Machine-learning estimates, not calculations

compound, functional, remark, work per unit area to separate the interface into two free surfaces [J m⁻²]
hexagonal WC(10-11)/rhombohedral Ge4As2Te7(0001) interface, estimated r2SCAN+rVV10, this method failed a lab check: work of separation, 1.7
P-3m1 HfS2(0001) on R-3m NaN3(11-20), estimated r2SCAN+rVV10, -, 0.27
fcc Au(110)/cubic MgAu(111) interface, estimated r2SCAN+rVV10, -, 2.77
I41/amd Mo2N(100) on Pnma ZrPtGe(001), estimated r2SCAN+rVV10, -, 3.38
A15 Nb3Au(111)/tetragonal Ni3P(110) interface, estimated r2SCAN+rVV10, -, 3.71
cubic Nb3Pt(110)/half-Heusler TmNiSb(110) interface, estimated r2SCAN+rVV10, this method failed a lab check: work of separation, 3.17
C40 TaGe2(0001)/antifluorite K2Te(111) interface, estimated r2SCAN+rVV10, this method failed a lab check: work of separation, 0.51
B2 TiTc(110)/trigonal Ti2O(10-10) interface, estimated r2SCAN+rVV10, -, 4.81